{"formula": "hexagonal Sn2Fe3Co", "sg": "P63/mmc, No. 194", "xc": "ML-DFT-r2SCAN", "density [g/cm³]": 8.4}